Calculated results with some random noise added

zinc-blende SiGe, nearest-neighbor O_i–P_Ge pair, an ordered alloy; approximate HSE; pair binding energy (P_Ge^{+} + O_i^{0} + 2 e⁻ -> (P_Ge-O_i)^{-}, energy released on pairing): 0.65 eV
nickel disilicide in Fm-3m, diffusion of Ni-site Ge via Ni vacancies, fluorite-type; approximate r²SCAN (remark: In r2SCAN the search met a form with two or more host atoms on other elements' sites, 3.1 eV under the path's top); three-dimensional migration energy: 3.1 eV
gallium nitride, nearest-neighbor V_Ga–Sn_Ga pair; approximate HSE; (0/-) defect level above the top of the valence band: 1.39 eV
beta-silicon nitride, nearest-neighbor H_i–C_Si pair; approximate HSE; (+/-) defect level below the bottom of the conduction band: 3.09 eV
baddeleyite (zirconia), nearest-neighbor La_Zr–Hf_Zr pair; approximate HSE; pair binding energy (neutral pair from neutral constituents, energy released on pairing): -0.2 eV
tungsten diselenide in P6_3/mmc, interstitial Ar (Ar_i) diffusion, bulk 2H, q = 0; approximate r²SCAN (remark: r2SCAN's barrier changed by -0.32 eV from the smaller supercell to the larger, so it may not be converged in the cell's size); (0 0 1) in-plane migration barrier: 1.87 eV
4H-silicon carbide, defect pair of vanadium incorporated on the Si sublattice and Cl incorporated on the C sublattice; approximate HSE; pair binding energy (E_F at the CBM, energy released on pairing): 0.4 eV
wurtzite AlN in P63mc, Ti on Al's site next to Zn on Al's site; approximate HSE; pair binding energy (Ti_Al^{0} + Zn_Al^{-} -> (Ti_Al-Zn_Al)^{-}, energy released on pairing): 0.3 eV
quartz (silica) in P3_221, S_O; approximate HSE (remark: at or just beyond a band edge in HSE06); (0/-) defect level above the top of the valence band: 8.42 eV
h-boron nitride, nearest-neighbor O_N–O_N pair; approximate HSE; pair binding energy (O_N^{+} + O_N^{+} -> (O_N-O_N)^{2+}, energy released on pairing): -1.6 eV
zinc oxide, nearest-neighbor S_O–Cl_O pair; approximate HSE; pair binding energy (E_F at the CBM, energy released on pairing): 0 eV
theta-alumina in C2/m, nearest-neighbor V_O–Ga_Al pair; approximate HSE; (0/-) defect level above the top of the valence band: 5.72 eV
gallium arsenide, nearest-neighbor V_Ga–Be_Ga pair; approximate HSE (remark: Be_Ga–v_Ga(0) can rearrange into a lower defect; the host may rearrange around Be_Ga–v_Ga(0); Be_Ga–v_Ga can rearrange into a lower defect; v_Ga can rearrange into a lower defect); pair binding energy (Be_Ga^{-} + V_Ga^{0} + h⁺ -> (Be_Ga-V_Ga)^{0}, energy released on pairing): 0.58 eV
beta-gallium oxide in C2/m, nearest-neighbor S_O–C_O pair; approximate HSE; (2+/0) defect level above the top of the valence band: 1.76 eV
bixbyite In2O3 in Ia-3, Zn on In's site next to Zr on In's site; approximate HSE; pair binding energy (Zn_In^{-} + Zr_In^{+} -> (Zn_In-Zr_In)^{0}, energy released on pairing): 0.7 eV
monoclinic HfO2 in P21/c, Nb on Hf's site next to a vacancy of O; approximate HSE; pair binding energy (Nb_Hf^{-} + V_O^{-} -> (Nb_Hf-V_O)^{2-}, energy released on pairing): 0.44 eV
hexagonal lanthanum oxide, nearest-neighbor Zr_La–Al_La pair; approximate HSE (remark: the host may rearrange around Al_La–Zr_La(+2)); pair binding energy (Al_La^{+} + Zr_La^{+} -> (Al_La-Zr_La)^{2+}, energy released on pairing): 0.14 eV
zinc-blende InP in F-43m, Be on In's site next to S on P's site; approximate HSE; pair binding energy (E_F at the VBM, energy released on pairing): 0.49 eV
aluminum arsenide, nearest-neighbor V_As–C_As pair; approximate HSE; (2+/0) defect level above the top of the valence band: 0.86 eV
diamond-cubic Ge in Fd-3m, S on Ge's site next to a vacancy of Ge; approximate HSE; pair binding energy (S_Ge^{+} + V_Ge^{2-} -> (S_Ge-V_Ge)^{-}, energy released on pairing): 2.48 eV
diamond cubic Si in Fd-3m, Ge on Si's site next to interstitial N; approximate HSE; pair binding energy (Ge_Si^{0} + N_i^{+} -> (Ge_Si-N_i)^{+}, energy released on pairing): -0.02 eV
cubic diamond (carbon), nearest-neighbor H_i–Sn_C pair; approximate HSE; pair binding energy (Sn_C^{0} + H_i^{-} -> (Sn_C-H_i)^{-}, energy released on pairing): -0.2 eV
cadmium telluride, nearest-neighbor Ga_Cd–Ga_Cd pair; approximate HSE; (2+/0) defect level above the top of the valence band: 1.44 eV
zircon-type hafnium silicate, nearest-neighbor V_Hf–Si_Hf pair; approximate HSE (remark: Si_Hf–v_Hf(-4) may not be converged; v_Hf(-4) may not be converged); pair binding energy (E_F at midgap, energy released on pairing): 3.46 eV
HfZrO4 in Pc, Al on Zr's site next to F on O's site, an ordered alloy; approximate HSE; pair binding energy (Al_Zr^{-} + F_O^{-} -> (Al_Zr-F_O)^{2-}, energy released on pairing): 0.21 eV
Y3Al5O12 in Ia-3d, La migration by the interstitial mechanism, garnet, charge +3; approximate r²SCAN (remark: r2SCAN's barrier changed by -0.34 eV from the smaller supercell to the larger, so it may not be converged in the cell's size; In r2SCAN a form with the displaced host atom further from the guest, or the host further rearranged, lies up to 0.4 eV below the lowest compact form); three-dimensional migration energy: 2.28 eV
magnesium oxide, Li_Mg; approximate HSE; (0/-) defect level above the top of the valence band: 1.14 eV
2H-molybdenum disulfide, nearest-neighbor Cl_S–C_S pair; approximate HSE; pair binding energy (C_S^{0} + Cl_S^{+} -> (C_S-Cl_S)^{+}, energy released on pairing): 0.11 eV
IGZO in P2/m, nearest-neighbor Sn_Ga–Al_Ga pair, an ordered alloy; approximate HSE; pair binding energy (Al_Ga^{0} + Sn_Ga^{+} -> (Al_Ga-Sn_Ga)^{+}, energy released on pairing): -0.14 eV